A fitted model's guesses (not simulated directly):

## non-crystalline Ge₃₉Se₂₇S₃₄ (at.%)
ML-r²SCAN results
remark: a learned potential made the glass
static k value: 11

## amorphous Si83Sr17 oxynitride with 47% N
ML-r²SCAN results
remark: a learned potential made the glass
static k value: 8

## non-crystalline P₁₅Se₇₀S₁₅ (at.%)
ML-r²SCAN results
remark: a learned potential made the glass
static k value: 8

## non-crystalline (In₂O₃)₀.₇₃(P₂O₅)₀.₁₇(Al₂O₃)₀.₁
ML-r²SCAN results
remark: a learned potential made the glass
static k value: 13

## amorphous Cu58Bi42 oxide
ML-r²SCAN results
remark: a learned potential made the glass
static k value: 20

## non-crystalline (ZnO)₀.₅₀₉(HfO₂)₀.₃₃₅(Ga₂O₃)₀.₁₅₆
ML-r²SCAN results
remark: a learned potential made the glass
static k value: 15

## a-Sc₆₉Mo₃₁ (at.%, 2.377 g/cc)
ML-r²SCAN results
remark: a learned potential made the glass
static k value: 16

## non-crystalline (BaO)₀.₇₁(La₂O₃)₀.₂₉
ML-r²SCAN results
remark: a learned potential made the glass
static k value: 20

## non-crystalline SiO₂–HfO₂ (51 mol% SiO₂, 49 mol% HfO₂)
ML-r²SCAN results
remark: a learned potential made the glass
static k value: 9

## amorphous Hf65Ga19Al16 oxide
ML-r²SCAN results
remark: a learned potential made the glass
static k value: 16

## non-crystalline ZrO₂–SiO₂ (94 mol% ZrO₂, 6 mol% SiO₂)
ML-r²SCAN results
remark: a learned potential made the glass
static k value: 23

## amorphous Si44P22Lu20Ni14 oxide
ML-r²SCAN results
remark: a learned potential made the glass
static k value: 6.3